ML estimates for known or invented materials

compound	space group	case	method	remark	result
non-crystalline B17.8Hf11.3Si7.3O63.7	-	-	ML-r2SCAN+rVV10	a learned potential made the glass	elastic modulus 66 GPa
Ca5SeS4	C2/m	F_S center	ML-HSE	further charges may be stable	(0/1−) defect level above the top of the valence band 3.48 eV
CaHg16Cd15O32	C2/m	(101) surface	ML-r²SCAN	-	surface formation energy 0.47 J/m^2
MgCoPdLa (100)	P4/nmm	-	ML-r²SCAN	-	surface formation energy 1.03 J/m^2
RbBSe3	P21/c	C_Se center	ML-HSE	further charges may be stable	(1+/0) defect level above the top of the valence band 0.59 eV
BaClF (101)	P4/nmm	from the bulk band edges	ML-HSE	-	valence band maximum below the vacuum level 8.18 eV
Al2O3 covered by CdTl	-	-	ML-r²SCAN	a learned potential made the glass; this method failed a lab check	EWF 3.76 eV
Fm-3m LiCl(100) on P42/nmc HgI2(001)	-	-	ML-r2SCAN+rVV10 with HSE06 band edges	-	valence band offset of LiCl with respect to HgI2 -1.58 eV